Estimates, from a fitted model

compound | ML-estimated elastic constant C11 [GPa]
Cd5 F1 O12 P3 150
Ba1 F3 Tl1 64